Properties predicted by machine learning for possibly hypothetical materials.

When MgPd6Si4 (space group P-6m2) is calculated with ML-PBEsol, the shear modulus is 44.9 GPa.
We ran ML-r²SCAN on UCo3B2 (space group P6/mmm) and found that its shear modulus is 143 GPa.